Values estimated by a neural network for possibly hypothetical materials (not first-principles results).

Ga₆In₅Sb₉Th₃Y₃ [Cmmm]
functional: ML-r2SCAN
predicted band gap: 0.00 eV

CCa₂N₄Zn₂ [Pnma]
functional: ML-GW (G₀W₀@r2SCAN)
predicted band gap: 3.53 eV

HPd₁₀Sr₂ [Cmm2], (001) surface
functional: ML-r2SCAN
work function: 4.10 eV

TiH₂(101) with an Al(100) overlayer, lattice match 2
functional: ML-r2SCAN+rVV10
remark: this method failed a lab check
work of separation: 1.87 J/m²